Surrogate-model predictions

## P6/mmm ThNi2(0001) on I4/mmm Pt2Si(112)
estimated r²SCAN+rVV10 results
work of separation: 3.67 J m⁻²

## I4/mmm Gd2BiO2(101) on Im-3m Nb(100)
estimated r²SCAN+rVV10 results
work of separation: 2.69 J m⁻²

## Hf (10-11) on top of FeNi3 (111)
estimated r²SCAN+rVV10 results
work of separation: 4.45 J m⁻²

## NbRu (110) on top of NaNO3 (0001)
estimated r²SCAN+rVV10 results
remark: this method failed a lab check: work of separation
work of separation: 3.16 J m⁻²

## P-3m1 Er2O2Se(0001) on P63mc ZnO(0001)A
estimated r²SCAN+rVV10 results
work of separation: 1.91 J m⁻²

## ZrIr3 (100) on top of BiO2 (111)
estimated r²SCAN+rVV10 results
remark: this method failed a lab check: work of separation
work of separation: 5.44 J m⁻²

## In (001) on top of RbNdS2 (10-11)
estimated r²SCAN+rVV10 results
remark: this method failed a lab check: work of separation
work of separation: 0.39 J m⁻²

## P4mm PbTiO3(100) on P-3m1 La2O2Se(01-11)
estimated r²SCAN+rVV10 results
work of separation: 1.49 J m⁻²

## Zr (0001) on top of trigonal GeO2 (10-10)
estimated r²SCAN+rVV10 results
remark: this method failed a lab check: work of separation
work of separation: 4.24 J m⁻²

## interface between La (001) and MoSi2 (101)
estimated r²SCAN+rVV10 results
remark: this method has passed no lab check, and failed one on pairs that react
work of separation: 2.99 J m⁻²

## FeRh (110) on top of LaSb (100)
estimated r²SCAN+rVV10 results
work of separation: 1.97 J m⁻²

## NdCd (111) on top of TaSb2 (10-1)
estimated r²SCAN+rVV10 results
work of separation: 2.1 J m⁻²

## Pmn21 WTe2(001) on Im-3m Na(100)
estimated r²SCAN+rVV10 results
work of separation: 0.7 J m⁻²

## Pmn21 WTe2(001) on P-3m1 CaO2H2(0001)
estimated r²SCAN+rVV10 results
remark: this method failed a lab check: work of separation
work of separation: 0.24 J m⁻²

## Fm-3m YSb(100) on P63/mmc V2AlC(0001)
estimated r²SCAN+rVV10 results
work of separation: 2.6 J m⁻²

## R-3m Bi2Se3(0001) on Pnma LaFeO3(110)
estimated r²SCAN+rVV10 results
work of separation: 0.3 J m⁻²

## P6222 TaGe2(10-11) on P63/mmc Mg(0001)
estimated r²SCAN+rVV10 results
work of separation: 1.78 J m⁻²

## Ca(111) on WSi2(101) (molybdenum disilicide structure)
estimated r²SCAN+rVV10 results
remark: this method has passed no lab check, and failed one on pairs that react
work of separation: 2.49 J m⁻²

## HfGe2 (010) on top of Ti6O (0001)
estimated r²SCAN+rVV10 results
work of separation: 4.57 J m⁻²

## ZrRu (110) on top of YBO3 (100)
estimated r²SCAN+rVV10 results
remark: this method failed a lab check: work of separation
work of separation: 1.78 J m⁻²

## Zn2SnO4 (100) [spinel (110)] on top of YNiBi (110)
estimated r²SCAN+rVV10 results
work of separation: 2.03 J m⁻²

## HfO2 (001) [Pbca] on top of InTaO4 (010)
estimated r²SCAN+rVV10 results
work of separation: 2.43 J m⁻²

## Fm-3m Ag(100) on P-6m2 ZrTe(10-11)
estimated r²SCAN+rVV10 results
work of separation: 1.78 J m⁻²

## HfSe2 (0001) on top of MgSe (100)
estimated r²SCAN+rVV10 results
work of separation: 0.27 J m⁻²

## LaS (100) on top of Ti3SiC2 (0001)
estimated r²SCAN+rVV10 results
work of separation: 2.04 J m⁻²

## SrBi2O4 (100) on top of MgGeAs2 (001)
estimated r²SCAN+rVV10 results
work of separation: 0.3 J m⁻²

## LaRh2 (100) on top of V (100)
estimated r²SCAN+rVV10 results
work of separation: 4.41 J m⁻²

## Co2MnGe (110) on top of HfRu (110)
estimated r²SCAN+rVV10 results
work of separation: 4.34 J m⁻²

## Fd-3m C(111) on P-3m1 La2O3(0001)
estimated r²SCAN+rVV10 results
work of separation: 2.3 J m⁻²

## Pnma YAlO3(001) on P63mc AlN(11-20)
estimated r²SCAN+rVV10 results
work of separation: 2.43 J m⁻²

## PtIn2 (110) on top of Fe (110)
estimated r²SCAN+rVV10 results
work of separation: 2.95 J m⁻²

## Pt(111) on BeO(11−20) (wurtzite structure)
estimated r²SCAN+rVV10 results
remark: this method failed a lab check: a work of adhesion's change between two substrates
work of separation: 0.86 J m⁻²